Approximate values: calculated results with some random noise added.

Turning to As on Si's site next to Sb on Si's site in diamond cubic Si (Fd-3m), the approximate HSE06 (2+/+) defect level above the top of the valence band amounts to 1.05 eV.
For the acceptor ionization energy (0/-) for a calcium-for-yttrium substitution paired with a hafnium-for-yttrium substitution (Ca_Y–Hf_Y) in bixbyite yttrium sesquioxide, the approximate PBE0 value is 6.1 eV.
For F on O's site in HfZrO4 (Pc, an ordered alloy), the acceptor ionization energy (0/-) expected from approximate PBE0 is 5.77 eV.
Going by approximate PBE0, the (4+/2+) defect level above the top of the valence band for a silicon-for-zinc substitution paired with a missing oxygen atom (Si_Zn–V_O) in wurtzite zinc monoxide (remark: Si_Zn–v_O(+4) may not be converged) should be 2.10 eV.
If approximate HSE06 is used for a carbon-for-oxygen substitution paired with a hydrogen interstitial defect (C_O–Hᵢ) in o-hafnium(IV) oxide (Pca2₁, no. 29), the resulting (+/-) defect level above the top of the valence band is about 3.0 eV.
As for a hafnium-for-zirconium substitution paired with a native oxygen interstitial (Hf_Zr–Oᵢ) in baddeleyite (zirconium(IV) oxide), the (2+/0) defect level above the top of the valence band with approximate HSE06 comes out at about 1.4 eV.
Turning to an aluminum-for-hafnium substitution paired with a missing oxygen atom (Al_Hf–V_O) in HfO₂ (hafnium(IV) oxide) (Pca2₁, no. 29), the approximate HSE06 (+/0) defect level above the top of the valence band amounts to about 3.7 eV.
Based on approximate PBE0, the acceptor ionization energy (0/-) for a fluorine-for-oxygen substitution paired with a lithium-for-gallium substitution (F_O–Li_Ga) in monoclinic gallium sesquioxide is estimated at 0.79 eV.
In this work, the (+/0) defect level above the top of the valence band for a lithium-for-gallium substitution paired with a lithium-for-gallium substitution (Li_Ga–Li_Ga) in beta-gallium sesquioxide (remark: the host may rearrange around Li_Ga–Li_Ga(+1)) at the approximate r2SCAN level is about 0.29 eV.
The predicted (2+/0) defect level above the top of the valence band for an oxygen-for-nitrogen substitution paired with a silicon-for-aluminum substitution (O_N–Si_Al) in 2H-aluminium nitride, using approximate PBE0, is 4.04 eV.
For the (4+/2+) defect level above the top of the valence band of Hf on La's site next to Si on La's site in hexagonal La2O3 (P-3m1) (remark: the host may rearrange around Hf_La–Si_La(+4)), approximate PBE0 yields about 0.4 eV.
Note on B on Si's site next to Zr on Si's site in α-quartz SiO2 (P3221) (remark: the host may rearrange around B_Si–Zr_Si(+1)): (+/0) defect level above the top of the valence band with approximate PBE0 is about 1.01 eV.
For a carbon-for-nitrogen substitution (C_N) in β-trisilicon tetranitride, we find the approximate PBE0 acceptor ionization energy (0/-) to be about 1.93 eV.
Density functional theory with approximate PBE0 puts the (-/2-) defect level above the top of the valence band for an oxygen-for-nitrogen substitution paired with a missing boron atom (O_N–V_B) in h-boron nitride at 4.05 eV.
